compound  space group  case  method  remark  result
two-layer TiTe₅ slab  -  -  ML-r2SCAN+rVV10  this method failed a lab check  work of separation 0.29 J/m²
ordered InAs₀.₆P₀.₄  Cmc2₁  -  ML-r2SCAN+rVV10  -  shear modulus 30 GPa
O4 P1 Y1  I4₁/amd  La substitutional on Y (La_Y)  ML-r2SCAN with HSE06 band edges  further charges may be stable  transition level above valence band (+1/0) 0.8 eV
amorphous Ga₁₂Sn₉Sb₁₇Se₆₂  -  -  an ML model of a learned potential  -  density 5.1 g/cm³
magnesium beryllium sulfide (MgBe₄S₅)  P4/mnc  -  ML-r2SCAN+rVV10  -  shear modulus 46 GPa
TiN(001) on W-ended W2B(001) (CuAl2 structure)  -  -  ML-r2SCAN+rVV10  this method failed a lab check  work of separation 3.2 J/m²
P4/nmm NaMgAs(101) on Fd-3m Ge(110), fit 3  -  -  ML-r2SCAN+rVV10 with HSE06 band edges  -  valence offset (film less substrate) -0.8 eV
two-layer Ga₂SeTe slab  -  -  ML-r2SCAN+rVV10  this method failed a lab check  work of separation 0.24 J/m²
strontium gallium tantalum oxide (Sr₂GaTaO₆)  I4/m  Er substitutional on Ta (Er_Ta), in the growth that favours it most  ML-r2SCAN with HSE06 band edges  further charges may be stable  formation energy with Fermi level in mid gap -0.4 eV
amorphous (ZrO₂)₀.₈₇(MgO)₀.₁₃  -  -  ML-DFT-r2SCAN  a learned potential made the glass  static dielectric constant 23
amorphous Se65Zn27Ga8 oxide  -  -  ML-r2SCAN+rVV10  a learned potential made the glass  Young's modulus 43 GPa
La2Mn4Cu8Ni15Sn2  P-4m2  Mn and Sn on each other's sites, charge: 0  ML-DFT-r2SCAN  -  energy to exchange two nearby atoms 0.2 eV
intermetallic PaIn  P6̄m2  -  ML-DFT-r2SCAN  -  phonon-limited resistivity at 300 K 36 μΩ cm
Im3̄m Fe(111) on R3̄m RbTmO₂(0001)  -  -  ML-r2SCAN+rVV10 with HSE06 band edges  this method failed a lab check; 4f levels left out  electron barrier 4.4 eV
La2SeS2  P-3m1  -  ML-DFT-HSE06  -  estimated band gap 2.9 eV
GaP₀.₅As₀.₅/Ga₀.₅In₀.₅As heterojunction, (001) orientation, at the in-plane lattice constant of InP  -  -  ML-HSE06+SOC  this method failed a lab check  hole barrier from the first layer into the second 0.1 eV